{"compound": "cubic LiCl(100)/orthorhombic MgGeN₂(100)", "method": "ML-r2SCAN+rVV10 with HSE06 band edges", "valence offset (film less substrate) [eV]": -1.90}
{"compound": "monoclinic La₂Si₂O₇(001)/orthorhombic Ba₂ZnAs₂(110)", "method": "ML-r2SCAN+rVV10 with HSE06 band edges", "valence offset (film less substrate) [eV]": -4.33}
{"compound": "zinc-blende ZnTe(110)/orthorhombic Bi₂SiO₅(100), fit 2", "method": "ML-r2SCAN+rVV10 with HSE06 band edges", "valence offset (film less substrate) [eV]": 2.54}
{"compound": "cubic Na₂S(110)/tetragonal Bi₂O₂Te(103)", "method": "ML-r2SCAN+rVV10 with HSE06 band edges", "valence offset (film less substrate) [eV]": -1.63}
{"compound": "Fm-3m Li2Te(111) on P21/c Ca3WO6(001)", "method": "ML-r2SCAN+rVV10 with HSE06 band edges", "valence offset (film less substrate) [eV]": 2.46}
{"compound": "cubic PtP₂(100)/cubic SrTiO₃(100), fit 2", "method": "ML-r2SCAN+rVV10 with HSE06 band edges", "valence offset (film less substrate) [eV]": 2.41}
{"compound": "Pcca BiGaO3(010) on Fm-3m RbH(100), fit 3", "method": "ML-r2SCAN+rVV10 with HSE06 band edges", "valence offset (film less substrate) [eV]": -0.68}
{"compound": "I4/mmm Cs2HgO2(001) on C2/c Nb2O5(100)", "method": "ML-r2SCAN+rVV10 with HSE06 band edges", "valence offset (film less substrate) [eV]": 3.39}
{"compound": "orthorhombic AlGaN₂(100) [wurtzite (11-20)]/tetragonal La₂Pd₂O₅(110)", "method": "ML-r2SCAN+rVV10 with HSE06 band edges", "valence offset (film less substrate) [eV]": 0.00}
{"compound": "R-3 Zn2SiO4(11-20) on F-43m ZnSe(110)", "method": "ML-r2SCAN+rVV10 with HSE06 band edges", "valence offset (film less substrate) [eV]": -2.22}
{"compound": "monoclinic As₂Se₃(010)/monoclinic YTaO₄(001)", "method": "ML-r2SCAN+rVV10 with HSE06 band edges", "valence offset (film less substrate) [eV]": 2.60}
{"compound": "trigonal CaI₂(0001)/tetragonal BaMoO₄(001)", "method": "ML-r2SCAN+rVV10 with HSE06 band edges", "valence offset (film less substrate) [eV]": 1.08}
{"compound": "rhombohedral CuGaO₂(011̄2)/orthorhombic CaZrO₃(010)", "method": "ML-r2SCAN+rVV10 with HSE06 band edges", "valence offset (film less substrate) [eV]": 2.11}
{"compound": "Fm-3m KCl(110) on F-43m ScNiBi(110)", "method": "ML-r2SCAN+rVV10 with HSE06 band edges", "valence offset (film less substrate) [eV]": -5.81}
{"compound": "I4/mmm Ba2PbO4(001) on P42/mnm TiO2(110)", "method": "ML-r2SCAN+rVV10 with HSE06 band edges", "valence offset (film less substrate) [eV]": 0.87}
{"compound": "tetragonal Ag₂BaGeS₄(110)/cubic CsCl(100)", "method": "ML-r2SCAN+rVV10 with HSE06 band edges", "valence offset (film less substrate) [eV]": 3.11}
{"compound": "tetragonal Ga₂AsP(001) [zincblende (100)]/hexagonal MoTe₂(0001)", "method": "ML-r2SCAN+rVV10 with HSE06 band edges", "valence offset (film less substrate) [eV]": 0.58}
{"compound": "hexagonal MoSe₂(0001)/tetragonal Cu₂CdSnS₄(001)", "method": "ML-r2SCAN+rVV10 with HSE06 band edges", "valence offset (film less substrate) [eV]": -0.19}
{"compound": "orthorhombic FeSe₂(101)/tetragonal ZnSnAs₂(100)", "method": "ML-r2SCAN+rVV10 with HSE06 band edges", "valence offset (film less substrate) [eV]": -0.33}
{"compound": "anti-PbCl2-type Cs₂S(101)/hexagonal MoTe₂(0001)", "method": "ML-r2SCAN+rVV10 with HSE06 band edges", "valence offset (film less substrate) [eV]": 0.48}
{"compound": "orthorhombic Sb₂S₃(101)/cubic AlAs(110)", "method": "ML-r2SCAN+rVV10 with HSE06 band edges", "valence offset (film less substrate) [eV]": -0.62}
{"compound": "F-43m ZnSe(100) on Fm-3m CaSe(100)", "method": "ML-r2SCAN+rVV10 with HSE06 band edges", "valence offset (film less substrate) [eV]": 0.34}
{"compound": "tetragonal Cu₂HgGeS₄(001)/monoclinic Ba₂ZnO₃(001), fit 2", "method": "ML-r2SCAN+rVV10 with HSE06 band edges", "valence offset (film less substrate) [eV]": 1.21}
{"compound": "tetragonal HfO₂(100)/cubic LaN(100)", "method": "ML-r2SCAN+rVV10 with HSE06 band edges", "valence offset (film less substrate) [eV]": -2.46}